Estimates from a network trained on simulations for possibly hypothetical materials.

Co2TiO4 (space group P42/mbc) by ML-r2SCAN+rVV10 → mass density 5.09 g cm⁻³
In0.5Al0.5As0.4375P0.5625/Ga0.5625Al0.4375Sb heterojunction, pseudomorphic on In0.375Al0.625As(001) by ML-HSE06 with spin–orbit coupling → predicted bandgap of In0.5Al0.5As0.4375P0.5625 1.90 eV
MoSiO4 (space group I41/amd), Mo on Si's site, in the growth that favours it most by ML-r2SCAN with HSE06 band edges (remark: further charges may be stable) → defect formation energy at the valence band maximum (q = 0) 1.98 eV
Rh2WBi (space group P4/mmm) by ML-r²SCAN → reflectance at 550 nm 59.7 %
Sn(SbO4)F (space group C2/c), for T = 300 K by ML-r²SCAN → thermal diffusivity α (lattice only) 4.2 mm²/s
Ga3Sb2Ir10Pt5 (space group P4mm) by ML-r²SCAN → reflectance at 633 nm 61.3 %
film of tetragonal ZrO2(001) on β-TeO3(11-20) by ML-r2SCAN+rVV10 → smallest cross-interface atomic separation 1.90 Å
BaPdPt2 (space group R-3m) by ML-r²SCAN → DOS at EF 0.627 per eV per atom
ZnGa2Se4 (space group P-42m) by ML-r2SCAN+rVV10 → compressional wave velocity 4.10 km s⁻¹
La3In3Ga (space group C2/m) by ML-r²SCAN → reflectance at 550 nm 53.1 %
Ca8La13In4Ag9 (space group P-6) by ML-r²SCAN → RMS Fermi velocity 1.67 ×10⁵ m/s
Ce4C2AuBr4 (space group C2/m) by ML-r2SCAN+rVV10 → mass density 6.36 g cm⁻³
Ca2InNi (space group P4/mmm) by ML-r²SCAN → universal anisotropy index A^U 1.02
Li3V5O14 (space group P31m) by ML-r²SCAN → average sound speed v_avg 3.43 km s⁻¹
PrRuNi (space group Pnma) by ML-r²SCAN → reflectance at 450 nm 58.3 %
Ba3PdIn2 (space group C2/c) by ML-r²SCAN → largest intraband plasma frequency 2.50 eV